Surrogate-model predictions

## HfO2 (Pca21), single Fe interstitial in the first coordination shell of the Na_i defect
surrogate HSE06 results
remark: shallow levels aren't counted
+4/+3 charge-state transition energy above the VBM: 1.65 eV

## 4H-SiC (P63mc), B on C's site next to Mg on Si's site
surrogate HSE06 results
binding energy for B_C(0) + Mg_Si(+1) → B_C–Mg_Si(+1): 1.51 eV

## C, Ga_i in charge state -1, diamond-cubic
ML-r2SCAN results
hopping barrier for long-range diffusion: 4.07 eV

## alpha-GaN, complex of Nb on the Ga site and a Be interstitial
surrogate HSE06 results
remark: shallow levels aren't counted
+2/+1 charge-state transition energy above the VBM: 2.93 eV

## diamond cubic Si (Fd-3m), interstitial Cl next to interstitial H
ML-predicted HSE06 results
binding energy of the pair in charge state 0: 1.72 eV

## α-Al2O3, Ag on Al's site next to Si on Al's site
surrogate HSE06 results
remark: shallow levels aren't counted
transition level above valence band (0/-1): 1.82 eV

## HfZrO4 (Pc), In-on-Hf substitution in the first coordination shell of Ga occupying one Hf site, an ordered alloy
ML-predicted HSE06 results
energy released by the reaction Ga_Hf(-3) + In_Hf(-1) → Ga_Hf–In_Hf(-4): -0.22 eV

## zinc-blende GaAs, Mg_Ga substitution next to substitutional tungsten on the gallium sublattice
ML-predicted HSE06 results
binding energy (positive if they attract) (Mg_Ga(-1) + W_Ga(+3) → Mg_Ga–W_Ga(+2)): 0.74 eV

## HfSiO4 (I41/amd), nearest-neighbor pair of interstitial H and a Ge atom occupying a Si site
surrogate HSE06 results
binding energy (positive if they attract) (between neutral defects): 0.69 eV

## BN (F-43m), extra K atom between lattice sites and an extra H atom between lattice sites on neighbouring sites
estimated HSE06 results
binding energy (positive if they attract) (H_i(-1) + K_i(+1) → H_i–K_i(0)): 1.52 eV